Estimates, from a fitted model

ML-estimated melting temperature [K]:
Rb3TbCl6, 1073
ZnPtCl6, 596
FeBrCl2O2, 444
Bi2Rh5 (space group C2/m), 1400
YbNi2P2, 1776
BaGaCoSe3, 1328
AgErP2S6, 1128
ScNi3Sn, 1498